A fitted model's guesses for known or invented materials:

With ML-r²SCAN, we obtain for a neutral Li vacancy in tetragonal Ag2LiNbTe4 [P-42m] (Li-rich regime) a defect formation energy of 2.1 eV.
With ML-r²SCAN, we obtain for a neutral O vacancy in Ba4La2Hg6O13 [Fmmm] (O-rich) a defect formation energy of 1.9 eV.
Calculations on a neutral Sn vacancy in orthorhombic SnPd5P2 [Immm] (Sn-rich regime) with ML-r²SCAN yield a defect formation energy of 1.0 eV.
Calculations on a neutral Ce vacancy in orthorhombic Ce3Ni4In4 [Immm] (Ce-rich regime) with ML-r²SCAN yield a defect formation energy of 3.1 eV.
Calculations on a neutral P vacancy in tetragonal Ti3CP [I4/mmm] (P-rich regime) with ML-r²SCAN yield a defect formation energy of 4.2 eV.
With ML-r²SCAN, we obtain for a neutral O vacancy in tetragonal Ba2Mn3Sb2O2 [I4/mmm] (O-rich regime) a defect formation energy of 5.0 eV.
Calculations on a neutral Se vacancy in La3AsSe3 [R3c] (Se-rich) with ML-r²SCANh yield a defect formation energy of 4.4 eV.
With ML-r²SCANh, we obtain for a neutral S vacancy in rhombohedral ZnAlAsS [R3m] (S-rich regime) a defect formation energy of 4.3 eV.
Calculations on a neutral Mg vacancy in cubic MgCdGe [F-43m] (Mg-rich regime) with ML-r²SCAN yield a defect formation energy of 1.1 eV.
With ML-r²SCAN, we obtain for a neutral N vacancy in trigonal Zr6N [P-31m] (N-rich regime) a defect formation energy of 4.2 eV.
With ML-r²SCAN+rVV10, we obtain for a neutral Se vacancy in trigonal ZrSnSi2Se6 [P312] (Se-rich regime) a defect formation energy of 2.5 eV.
With ML-r²SCAN, we obtain for a neutral C vacancy in triclinic C36H42O2 [P-1] (C-rich regime) a defect formation energy of 0.0 eV.